Machine-learning estimates, not calculations

Calculations on an interstitial O atom adjacent to a substitutional Ni dopant in Ge with ML-hybrid DFT (HSE06) yield a binding energy (positive if they attract) (Ni_Ge(0) + O_i(0) → Ni_Ge–O_i(0)) of 0.69 eV.
Calculations on W at the Al position adjacent to Nb at the Al position in theta-Al2O3 with estimated hybrid DFT (HSE06) yield a binding energy (positive if they attract) (Nb_Al(-1) + W_Al(-1) → Nb_Al–W_Al(-2)) of 0.79 eV.
With ML-estimated hybrid DFT (HSE06), we obtain for a native F interstitial adjacent to S at the F position in CaF2 (Fm-3m) a binding energy (positive if they attract) (between neutral defects) of 3.94 eV.
Calculations on Sr at the C position adjacent to Pd at the C position in 4H-SiC with ML-hybrid DFT (HSE06) yield a binding energy (positive if they attract) (Pd_C(+1) + Sr_C(0) → Pd_C–Sr_C(+1)) of 1.64 eV.
With ML-hybrid DFT (HSE06), we obtain for Ta at the Zr position adjacent to Ta at the Zr position in ordered Hf0.5Zr0.5O2 (Pc) (long-range-ordered alloy) (remark: shallow levels aren't counted) a transition level above valence band (+1/0) of 4.64 eV.
With ML-estimated hybrid DFT (HSE06), we obtain for Li at the Si position adjacent to Ga at the N position in sinoite (Si2N2O) (remark: shallow levels aren't counted) a transition level above valence band (-3/-4) of 6.08 eV.
With ML-DFT (r2SCAN), we obtain for migration of the As_N–v_N pair in β-Si3N4 (+3 charge state) a migration barrier of 3.85 eV.
With ML-estimated hybrid DFT (HSE06), we obtain for N on O's site next to interstitial C in α-quartz SiO2 (P3221) (remark: shallow levels aren't counted) a transition level above valence band (+1/0) of 4.37 eV.
With surrogate hybrid DFT (HSE06), we obtain for an interstitial F atom adjacent to Cd at the Y position in cubic Y2O3 a binding energy (positive if they attract) (Cd_Y(0) + F_i(0) → Cd_Y–F_i(0)) of 0.78 eV.
Calculations on Zn on Si's site next to interstitial Cl in diamond cubic Si (Fd-3m) with ML-predicted hybrid DFT (HSE06) yield a binding energy (positive if they attract) (Fermi level at the conduction band's bottom) of 1.44 eV.
With ML-hybrid DFT (HSE06), we obtain for O on S's site next to Sb on W's site in 2H-WS2 (P63/mmc) a binding energy (positive if they attract) (O_S(0) + Sb_W(-1) → O_S–Sb_W(-1)) of 0.2 eV.
With ML-hybrid DFT (HSE06), we obtain for an interstitial Li atom adjacent to N at the As position in cubic BAs a binding energy (positive if they attract) (N_As(-1) + Li_i(+1) → N_As–Li_i(0)) of 0.94 eV.